## Ti5Pd3C in P63/mcm, #193
ML-r2SCAN results
resistivity ρ at 300 K: 126 micro-ohm cm

## YMg4N5 in Immm, #71
ML-PBEsol results
resistivity ρ at 300 K: 49 micro-ohm cm

## SrCaSi2Sn2Pd2 in R3, #146
ML-r2SCAN results
resistivity ρ at 300 K: 38 micro-ohm cm

## Sc2AsSe in P2/m, #10
ML-PBEsol+SOC results
resistivity ρ at 300 K: 19 micro-ohm cm

## BeGa4Co3Rh4 in Pnma, #62
ML-r2SCAN results
resistivity ρ at 300 K: 19 micro-ohm cm

## Ba2Sr2Al2SiNi2 in Immm, #71
ML-r2SCAN results
resistivity ρ at 300 K: 67 micro-ohm cm

## HgZn2O3 in Fdd2, #43
ML-r2SCAN results
resistivity ρ at 300 K: 59 micro-ohm cm

## Ta4ZrN5 in Cm
ML-r2SCAN results
resistivity ρ at 300 K: 37 micro-ohm cm